Estimated by a model fitted to DFT

SnO2, Ge interstitial in the +2 charge state, rutile
functional: surrogate r2SCAN
migration barrier: 0.85 eV

monoclinic ZrO2, Fe_Zr-Hf_Zr complex
functional: estimated HSE06
reaction energy gain for Fe_Zr(-1) + Hf_Zr(0) → Fe_Zr–Hf_Zr(-1): -0.01 eV

Hf0.5Zr0.5O2 in hafnia's polar orthorhombic form, with Hf and Zr in alternate (001) planes, complex of Sc on the Zr site and a missing Hf atom
functional: estimated HSE06
complex binding energy for total charge -5: -0.49 eV

silicon, Te-on-Si substitution directly beside the Li interstitial
functional: estimated HSE06
neutral-state association energy: 0.43 eV